Surrogate-model predictions

With ML-HSE06, we obtain for Be on B's site next to interstitial Li in h-BN (P63/mmc) a binding energy (positive if they attract) (Fermi level at mid-gap) of 1.67 eV.